# Machine-learning estimates for possibly hypothetical materials (not first-principles results)

* monolayer PtS2 on Ta(111): ML-r2SCAN+rVV10 with HSE06 band edges (remark: this method failed a lab check) electron Schottky barrier 2.06 eV
* monolayer GaTe/TaN (110): ML-r2SCAN+rVV10 with HSE06 band edges (remark: this method failed a lab check) electron Schottky barrier 0.66 eV
* monolayer PtTe2/PdBi2: ML-r2SCAN+rVV10 with HSE06 band edges (remark: this method failed a lab check) electron Schottky barrier 0.54 eV
* monolayer PdSe2/WSi2 (110): ML-r2SCAN+rVV10 with HSE06 band edges (remark: this method failed a lab check) electron Schottky barrier 0.87 eV
* monolayer ZrSe2 on ZrSiTe: ML-r2SCAN+rVV10 with HSE06 band edges (remark: this method failed a lab check) electron Schottky barrier 0.28 eV
* monolayer ZrNCl/PdBi2: ML-r2SCAN+rVV10 with HSE06 band edges (remark: this method failed a lab check) electron Schottky barrier 0.14 eV
* monolayer ZrSe2/Fe (100): ML-r2SCAN+rVV10 with HSE06 band edges (remark: this method failed a lab check) electron Schottky barrier 0.30 eV
* monolayer PdS2/Bi (0001): ML-r2SCAN+rVV10 with HSE06 band edges (remark: this method failed a lab check) electron Schottky barrier 0.43 eV